Surrogate-model predictions for materials that may not exist (not calculations):

We ran ML-DFT (r2SCAN) on Li2CdSnSe4 in Pmn2_1 and found that its maximum effective transverse piezoelectric stress constant of a clamped thin film is 0.257 C/m². When AgZn2GaPo2S2 in Cm is calculated with ML-r2SCAN+rVV10 and r2SCAN, the maximum effective transverse piezoelectric stress constant of a clamped thin film is 0.205 C/m². When CsVO2N2H4 in P4_32_12 is calculated with ML-DFT (r2SCAN), the maximum effective transverse piezoelectric stress constant of a clamped thin film is 0.048 C/m². We ran ML-DFT (r2SCAN) on GeBPN4 in R3 and found that its maximum effective transverse piezoelectric stress constant of a clamped thin film is 0.323 C/m². When SrAlMnNbO6 in Pc is calculated with ML-r2SCAN+U and HSE06, the maximum effective transverse piezoelectric stress constant of a clamped thin film is 0.82 C/m². When Au2MgSiS4 in I-42m is calculated with ML-DFT (r2SCAN), the maximum effective transverse piezoelectric stress constant of a clamped thin film is 0.44 C/m². When Sr2Si3O8 in P63mc is calculated with ML-DFT (r2SCAN), the maximum effective transverse piezoelectric stress constant of a clamped thin film is 0.230 C/m². When AlTiMoO6 in P42nm is calculated with ML-r2SCAN+U and HSE06, the maximum effective transverse piezoelectric stress constant of a clamped thin film is 0.66 C/m². When Tl2HgSiTe4 in I-42m is calculated with ML-r2SCAN+rVV10 and r2SCAN, the maximum effective transverse piezoelectric stress constant of a clamped thin film is 0.55 C/m². We ran ML-r2SCAN and PBEsol+U on AgBiS2 (silver bismuth sulphide) in P3m1 and found that its maximum effective transverse piezoelectric stress constant of a clamped thin film is 1.84 C/m². When GaZrSbO6 in P4_2nm is calculated with ML-DFT (r2SCAN), the maximum effective transverse piezoelectric stress constant of a clamped thin film is 0.52 C/m². When Tl2HgSnS4 in I-42m is calculated with ML-r2SCAN+rVV10 and r2SCAN, the maximum effective transverse piezoelectric stress constant of a clamped thin film is 0.49 C/m². We ran ML-r2SCAN+rVV10 and r2SCAN on Y3Ta4BiO16 in P-42_1m and found that its maximum effective transverse piezoelectric stress constant of a clamped thin film is 0.92 C/m². We ran ML-DFT (r2SCAN) on CaPr2AlSnH7 in P3m1 and found that its maximum effective transverse piezoelectric stress constant of a clamped thin film is 0.55 C/m². When SrGeOsO6 in C2 is calculated with ML-DFT (r2SCAN), the maximum effective transverse piezoelectric stress constant of a clamped thin film is 0.71 C/m². When Li(H2SeO3)(HSeO3) (lithium trihydrogen selenite) in Pc is calculated with ML-DFT (r2SCAN), the maximum effective transverse piezoelectric stress constant of a clamped thin film is 0.248 C/m². When Al2GaAs3 in F-43m is calculated with ML-DFT (r2SCAN), the maximum effective transverse piezoelectric stress constant of a clamped thin film is 0.100 C/m². We ran ML-r2SCAN+rVV10 and r2SCAN on CuAg2SiO3Te in P1 and found that its maximum effective transverse piezoelectric stress constant of a clamped thin film is 0.61 C/m². When Sr4SnSe5 in I4 is calculated with ML-r2SCAN+rVV10 and r2SCAN, the maximum effective transverse piezoelectric stress constant of a clamped thin film is 0.182 C/m². We ran ML-DFT (r2SCAN) on MgZnSiO4 in P4_122 and found that its maximum effective transverse piezoelectric stress constant of a clamped thin film is 0.0266 C/m². When ZnY2SiN4 in I-42m is calculated with ML-DFT (r2SCAN), the maximum effective transverse piezoelectric stress constant of a clamped thin film is 2.33 C/m². When LiYRu3O8 in P3m1 is calculated with ML-r2SCAN+U and HSE06, the maximum effective transverse piezoelectric stress constant of a clamped thin film is 0.64 C/m². We ran ML-r2SCAN+rVV10 and r2SCAN on ordered RbNaSe0.5S0.5 in P4mm and found that its maximum effective transverse piezoelectric stress constant of a clamped thin film is 0.078 C/m². We ran ML-DFT (r2SCAN) on ordered Mg0.25Zn1.75AlAgSe4 in I-42m and found that its maximum effective transverse piezoelectric stress constant of a clamped thin film is 0.100 C/m².